Task: estimate the ML-r²SCAN+rVV10 result for amorphous Y54Nb35Hf11 oxide (remark: a learned potential made the glass).
Answer: mass density ρ_m 5.62 g/cm³

Q: What does ML-r2SCAN give for amorphous Si25.2Ta4.6La3.3O66.9 (remark: a learned potential made the glass)?
A: The formation energy E_f is -3.00 eV atom⁻¹.

Task: estimate the ML-r²SCAN+rVV10 result for S5H10F2N2 (P21/c).
Answer: shear modulus G 6.5 GPa

Task: estimate the ML-TASK result for AgHg2InS4 (#31).
Answer: predicted energy band gap 1.03 eV

Q: What does ML-r²SCAN+rVV10 give for amorphous Si66Ge14Zr12Al8 oxide (remark: a learned potential made the glass)?
A: The ΔE_f is -2.87 eV atom⁻¹.

Q: What does ML-r2SCAN give for BaMn (#62) (remark: without LO-TO splitting)?
A: The highest-frequency Γ mode without LO–TO splitting is 200 cm^-1.

Task: estimate the ML-r2SCAN result for NaIn2RhAu3 (#139).
Answer: predicted energy band gap 0.00 eV

Task: estimate the ML-r2SCAN result for BaAl3 (#166).
Answer: bulk elastic modulus 46.9 GPa

Task: estimate the ML-r2SCAN result for a V_Sr (q = 0) center in ordered Ba0.25Sr0.75SiO3 (#122) (strontium-rich environment).
Answer: defect formation energy 11.04 eV

Task: estimate the ML-r²SCAN+rVV10 result for CaSiZrON glass (17.5 at.% Ca, 16.3 at.% Si, 7.9 at.% Zr, 43.1 at.% O and 15.2 at.% N) (remark: a learned potential made the glass).
Answer: ΔE_f -2.79 eV atom⁻¹

Q: What does ML-r2SCAN give for the (0001) surface of HoOAt (#166)?
A: The surface energy γ is 0.03 J/m2.

Task: estimate the ML-r2SCAN result for the (211) surface of Re3B2 (P4/mbm).
Answer: E_vac − E_F 4.95 eV